Estimated by a model fitted to DFT

ZrO2 (P21/c), C diffusing interstitially, monoclinic, q = +2 by ML-estimated DFT-r2SCAN → migration barrier 1.35 eV
2H-WSe2 (P63/mmc), defect pair of an Al substitutional on W and a Ga substitutional on W by ML-DFT-HSE06 (remark: shallow levels aren't counted) → transition level ε(-/2-) measured down from the CBM 0.79 eV